A fitted model's guesses

Task: estimate the ML-r2SCAN+SOC result for Ca2HfO4 [Cmce].
Answer: conduction spin splitting coefficient α 0.0000 eV Å

Task: estimate the ML-r2SCAN+SOC result for gallium monoxide [No. 166].
Answer: conduction spin splitting coefficient α 0.0000 eV Å